Machine-learning estimates, not calculations

[ML-HSE06 hybrid DFT] h-BN (P63/mmc), F on N's site next to N on B's site: pair binding energy ((F_{N}–N_{B})^{+} from F_{N}^{+} + N_{B}^{0}, > 0 is attractive) = 3.35 eV
[ML-HSE06 hybrid DFT] α-quartz germanium dioxide (P3121), Fe_{Ge}–Sn_{Ge} (remark: shallow levels aren't counted): (2+/+) thermodynamic transition level above the valence band edge = 0.13 eV
[ML-predicted HSE06 hybrid DFT] 4H-silicon carbide, B_{C}–Na_{i}: pair binding energy ((B_{C}–Na_{i})^{+} from B_{C}^{0} + Na_{i}^{+}, > 0 is attractive) = 0.46 eV
[ML-r2SCAN meta-GGA] garnet YAG (Ia-3d), S diffusing interstitially, charge state -2: migration barrier = 1.19 eV